Estimates for ideal, clean interfaces

[ML-predicted r2SCAN+rVV10] Cu2S(100) [P4_32_12] on InGaP2(100) [P-4m2] [zincblende (110)]: work of separation per unit area = 0.7 J/m²
[ML-predicted r2SCAN+rVV10] ScNiSb(110) [F-43m] on B6As(10-11) [R-3m]: work of separation per unit area = 2.3 J/m²
[ML-predicted r2SCAN+rVV10] P63/mmc AuSn(10-11) on P-3m1 Sb2Te(0001): work of separation per unit area = 0.7 J/m²
[ML-predicted r2SCAN+rVV10] Pm-3m Fe4N(110) on Pa-3 MgSe2(110) (remark: this method failed a lab check: work of separation): work of separation per unit area = 2.8 J/m²
[ML-predicted r2SCAN+rVV10] YPd3(110) [Pm-3m] on Li2S(110) [Fm-3m] (remark: this method failed a lab check: work of separation): work of separation per unit area = 1.6 J/m²
[ML-predicted r2SCAN+rVV10] Pnma Cr3C2(100) on F-43m ZnSe(100) (remark: this method failed a lab check: work of separation): work of separation per unit area = 2.3 J/m²
[ML-predicted r2SCAN+rVV10] LaOBr(001) [P4/nmm] on KZnF3(110) [Pm-3m]: work of separation per unit area = 0.6 J/m²
[ML-predicted r2SCAN+rVV10] CuZn(110)/ScPO4(100) (zircon structure) stack (remark: this method failed a lab check: a work of adhesion's change between two substrates): interface separation energy = 0.6 J/m²